According to ML-HSE06 hybrid DFT, Pb2SnPoSe6 in C2/m, no. 12 (remark: without LO-TO splitting) has a maximum zone-center phonon frequency (no LO-TO splitting) of 214 cm⁻¹.